Machine-learning estimates, not calculations

Calculations on Lu migration by the interstitial mechanism in HfZrO4 (Pc) (ordered ferroelectric, charge +1) with ML-estimated r²SCAN yield a migration barrier of 1.84 eV.

Calculations on interstitial rhenium diffusion in zirconium silicate (I41/amd) (zircon-type, 1+ charge state) with estimated HSE yield a migration barrier of 1.43 eV.

With ML-r²SCAN, we obtain for Hf migration by the vacancy mechanism in BAs (F-43m) (zinc-blende, on B's site, paired with a vacancy of B, charge -1) a migration barrier of 3.7 eV.

With ML-predicted HSE, we obtain for interstitial fluorine diffusion in titanium dioxide (I41/amd) (anatase, 1+ charge state) a migration barrier of 2 eV.

With ML-predicted r²SCAN, we obtain for interstitial platinum diffusion in scandium oxide (Ia-3) (bixbyite, 4+ charge state) a migration barrier of 2.28 eV.

Calculations on interstitial cobalt diffusion in yttrium oxide (Ia-3) (bixbyite, neutral charge state) with ML-HSE yield a migration barrier of 0.91 eV.

With estimated r²SCAN, we obtain for diffusion of gallium-site boron via gallium vacancies in gallium antimonide (2- charge state) a migration barrier of 2.07 eV.

With surrogate HSE, we obtain for interstitial molybdenum diffusion in silicon carbide (F-43m) (3C, 4+ charge state) a migration barrier of 3.16 eV.

Calculations on diffusion of sulfur-site nitrogen via sulfur vacancies in zinc sulfide (F-43m) (zinc-blende, 1+ charge state) with surrogate r²SCAN yield a migration barrier of 1.98 eV.

With ML-estimated HSE, we obtain for interstitial fluorine diffusion in alumina (C2/m) (θ-phase, 1+ charge state) a migration barrier of 1.76 eV.